These calculated values have been blurred a little, so none is exact

Formula	Space group	Case	Theory	Remark	Result
rutile TiO2	-	migration of the N_O–Vac_O pair, q=+1	approximate HSE06 hybrid DFT	The test that the top is a first-order saddle didn't settle	migration barrier (in all three dimensions) 1.17 eV
rutile SnO2	-	Al dopant on a Sn site complexed with a F dopant on an O site	approximate HSE06 hybrid DFT	-	binding energy (positive if they attract) (Fermi level at the conduction band's bottom) 0.55 eV
baddeleyite (ZrO2)	-	Ge dopant on a Zr site complexed with a La dopant on a Zr site	approximate HSE06 hybrid DFT	-	binding energy (positive if they attract) (between neutral defects) 0.89 eV
m-HfO2	-	Ca dopant on a Hf site complexed with a Ta dopant on a Hf site	approximate HSE06 hybrid DFT	-	transition level above valence band (-2/-3) 5.43 eV
monoclinic ordered Hf0.5Zr0.5O2	Pc, #7	Al dopant on a Hf site complexed with a La dopant on a Zr site, alloy in an ordered configuration	approximate HSE06 hybrid DFT	Al_Hf–La_Zr(0) can rearrange into a lower defect; the host may rearrange around Al_Hf–La_Zr(0); Al_Hf–La_Zr can rearrange into a lower defect	binding energy (positive if they attract) (Al_Hf(0) + La_Zr(0) → Al_Hf–La_Zr(0)) 1.08 eV
β-Ga2O3	C2/m	Li on Ga's site next to a vacancy of O	approximate HSE06 hybrid DFT	-	transition level above valence band (+1/0) 1.22 eV
BN	F-43m	C on N's site next to a vacancy of B	approximate HSE06 hybrid DFT	C_N–v_B can rearrange into a lower defect	binding energy (positive if they attract) (C_N(-1) + v_B(0) → C_N–v_B(-1)) 0.78 eV
rutile GeO2	-	Ge vacancy defect complexed with H in an interstitial position	approximate HSE06 hybrid DFT	the host may rearrange around v_Ge–H_i(+1); v_Ge–H_i can rearrange into a lower defect; v_Ge(0) can rearrange into a lower defect; the host may rearrange around v_Ge(0); v_Ge can rearrange into a lower defect	binding energy (positive if they attract) (v_Ge(0) + H_i(+1) → v_Ge–H_i(+1)) 2.43 eV
Ge	-	Al substitutional complexed with a N substitutional	approximate HSE06 hybrid DFT	-	binding energy (positive if they attract) (Fermi level at the valence band's top) 1.41 eV
GaAs	-	migration of the S_As–Vac_As pair, q=-2	approximate HSE06 hybrid DFT	-	migration barrier (in all three dimensions) 3 eV
theta-Al2O3	-	Mg dopant on an Al site complexed with an Al vacancy defect	approximate HSE06 hybrid DFT	Mg_Al–v_Al can rearrange into a lower defect	binding energy (positive if they attract) (Mg_Al(-1) + v_Al(-1) → Mg_Al–v_Al(-2)) -0.46 eV
4H-SiC	P6_3mc, #186	O dopant on a C site complexed with a Si vacancy defect	approximate HSE06 hybrid DFT	-	transition level above valence band (+1/0) 0.74 eV
Si	-	In substitutional complexed with O in an interstitial position	approximate HSE06 hybrid DFT	-	transition level above valence band (+1/0) 0.47 eV
bixbyite In2O3	-	migration of the F_O–Vac_O pair, q=+3	approximate r2SCAN meta-GGA	The guest and the vacancy have formal charges of one sign, so they may repel, and be kept together only by the definition	migration barrier (in all three dimensions) 0.92 eV
tetragonal SrTiO3	I4/mcm, #140	Al dopant on a Ti site complexed with a Mg dopant on a Ti site	approximate HSE06 hybrid DFT	sensitive to the host's soft mode; the perfect host can distort, which the reference lacks	binding energy (positive if they attract) (Fermi level at mid-gap) -0.07 eV
alpha-quartz SiO2	-	C dopant on a Si site complexed with Cu in an interstitial position	approximate HSE06 hybrid DFT	C_Si–Cu_i can rearrange into a lower defect	binding energy (positive if they attract) (C_Si(0) + Cu_i(0) → C_Si–Cu_i(0)) 1.75 eV
rhombohedral perovskite LaAlO3	-	La vacancy defect complexed with H in an interstitial position	approximate HSE06 hybrid DFT	-	binding energy (positive if they attract) (v_La(-3) + H_i(+1) → v_La–H_i(-2)) 1.67 eV
CdTe	-	In dopant on a Cd site complexed with a Cd vacancy defect	approximate HSE06 hybrid DFT	-	transition level below conduction band (+1/-1) 2.21 eV
AlN	-	Hf dopant on an Al site complexed with a Li dopant on an Al site	approximate HSE06 hybrid DFT	-	transition level above valence band (0/-1) 1.89 eV
β-Si3N4	-	P dopant on a Si site complexed with H in an interstitial position	approximate HSE06 hybrid DFT	some electrons of P_Si–H_i(-4) may be the host's own; P_Si–H_i(-4) may not be converged	transition level above valence band (-2/-4) 5.58 eV
2H-MoS2	P63/mmc	N on S's site next to Ta on Mo's site	approximate HSE06 hybrid DFT	-	transition level above valence band (0/-1) 0.29 eV
wurtzite GaN	P63mc	Al on Ga's site next to Be on Ga's site	approximate HSE06 hybrid DFT	-	binding energy (positive if they attract) (Fermi level at the valence band's top) 0.22 eV